a-Ga₂O₃-MgO (molar ratio 77:23) by ML-r²SCAN (remark: a learned potential made the glass) -> estimated band gap (tail states included) 3.16 eV
amorphous Ge10Sb9Te81 by ML-HSE06 (remark: a learned potential made the glass) -> estimated bandgap without tail states 1.16 eV
amorphous Mg9As91 by ML-r²SCAN+D3 (remark: a learned potential made the glass) -> estimated bandgap without tail states 1.49 eV
a-Si₀.₆₈La₀.₃₂O₁.₃₄N₀.₃₃ by ML-HSE06 (remark: a learned potential made the glass) -> estimated band gap (tail states included) 4.63 eV
a-Y₂O₃-SiO₂-La₂O₃ (molar ratio 29:47.3:23.7) by ML-r²SCAN (remark: a learned potential made the glass) -> estimated band gap (tail states included) 4.39 eV
a-Al₂O₃-Ta₂O₅-SiO₂ (molar ratio 47.7:35.8:16.5) by ML-HSE06 (remark: a learned potential made the glass) -> estimated band gap (tail states included) 4.93 eV
amorphous As37Ge16Si18Te29 by ML-HSE06 (remark: a learned potential made the glass) -> estimated bandgap without tail states 1.53 eV
amorphous Al54Y24Si22 oxide by ML-r²SCAN (remark: a learned potential made the glass) -> estimated band gap (tail states included) 4.43 eV
a-Al₂O₃-SiO₂-Ta₂O₅ (molar ratio 36.2:46.2:17.7) by ML-r²SCAN (remark: a learned potential made the glass) -> estimated band gap (tail states included) 3.83 eV
amorphous Si83Y17 oxynitride with 37% N by ML-r²SCAN (remark: a learned potential made the glass) -> estimated band gap (tail states included) 3.55 eV
a-La₂O₃-SiO₂-Al₂O₃ (molar ratio 38.9:41.3:19.8) by ML-r²SCAN (remark: a learned potential made the glass) -> estimated band gap (tail states included) 4.36 eV
a-SiO₂-Al₂O₃-La₂O₃ (molar ratio 65.8:30.9:3.4) by ML-r²SCAN (remark: a learned potential made the glass) -> estimated band gap (tail states included) 4.32 eV